Calculated results with some random noise added

zinc blende GaAs in F-43m, interstitial Si (Si_i) diffusion, q=+2
functional: approximate HSE06
migration barrier (in all three dimensions): 1.12 eV

cubic BAs in F-43m, H_i–Si_As center
functional: approximate HSE06
transition level above valence band (0/-2): 1.79 eV

o-HfO2 in Pca2_1, Zr_Hf–C_O center
functional: approximate HSE06
binding energy (positive if they attract) (C_O(+3) + Zr_Hf(0) → C_O–Zr_Hf(+3)): -0.22 eV

wurtzite AlN in P6_3mc, V_Al-mediated Mg_Al diffusion, q=-4
functional: approximate r2SCAN
remark: The guest and the vacancy have formal charges of one sign, so they may repel, and be kept together only by the definition
migration barrier (within the (0 0 1) plane): 2.34 eV

hexagonal La2O3, H_i–V_La center
functional: approximate HSE06
binding energy (positive if they attract) (v_La(-3) + H_i(-1) → v_La–H_i(-4)): -0.54 eV

alpha-Al2O3, Ti_Al–Mg_Al center
functional: approximate HSE06
transition level above valence band (0/-1): 4.98 eV

h-BN in P63/mmc, Al on B's site next to a vacancy of B
functional: approximate HSE06
remark: Al_B–v_B(-2) has rearranged away from the named sites; v_B can rearrange into a lower defect
binding energy (positive if they attract) (Al_B(0) + v_B(-2) → Al_B–v_B(-2)): 2.26 eV

GaSb in F-43m, Si migration by the interstitial mechanism, zinc-blende, charge 0
functional: approximate HSE06
migration barrier (in all three dimensions): 0.43 eV